Surrogate-model predictions

1. Nb2Se3(10-1) [P2_1/m] on top of Sr3GeO(100) [Pnma]: ML-predicted r2SCAN+rVV10 (remark: this method failed a lab check: work of separation) separation work 1.1 J m-2
2. iridium(100) [Fm-3m] on top of Hf2Te(001) [C2/m]: ML-predicted r2SCAN+rVV10 separation work 3.11 J m-2
3. Fd-3m LiGa(110) on R-3m B6P(10-11): ML-predicted r2SCAN+rVV10 (remark: this method failed a lab check: work of separation) separation work 2.66 J m-2
4. P63/mmc NbSe2(0001) on Pnma ZrPtGe(001): ML-predicted r2SCAN+rVV10 separation work 1.32 J m-2
5. Pm-3m LiTl(110) on F-43m GaAs(110): ML-predicted r2SCAN+rVV10 (remark: this method failed a lab check: work of separation) separation work 0.98 J m-2
6. FeCo(110) [Pm-3m] on top of strontium pyrotantalate (010) [Cmcm]: ML-predicted r2SCAN+rVV10 (remark: this method failed a lab check: work of separation) separation work 1.06 J m-2
7. Hf3Te2(001) [I4/mmm] on top of argon(111) [Fm-3m]: ML-predicted r2SCAN+rVV10 (remark: this method failed a lab check: work of separation) separation work 0.15 J m-2
8. titanium monosilicide (001) [Pnma] on top of BaAg2(011) [Imma]: ML-predicted r2SCAN+rVV10 separation work 1.43 J m-2